At the ML-r2SCAN+U and HSE06 level, In₇IrO₈Ti [F-43m] shows an I_IR of the strongest band of 8507 km/mol. At the ML-r2SCAN+rVV10 and r2SCAN level, F₃OV [Cm] shows an I_IR of the strongest band of 770 km/mol. At the ML-r2SCAN+rVV10 and r2SCAN level, CdI₂ [P-62m] shows an I_IR of the strongest band of 145 km/mol. At the ML-r2SCAN level, BrCsF₄ [Immm] shows an I_IR of the strongest band of 768 km/mol. According to ML-r2SCAN, CuLaSSe [C2/m] has an I_IR of the strongest band of 326 km/mol. According to ML-r2SCAN, CsH4F5 [I41/a] has an I_IR of the strongest band of 5646 km/mol. According to ML-r2SCAN+U and PBEsol+U, AcAg₃Mo₂O₉ [C2] has an I_IR of the strongest band of 2045 km/mol. According to ML-r2SCAN+rVV10 and r2SCAN, As₂InK₂Rb [Ibam] has an I_IR of the strongest band of 289 km/mol.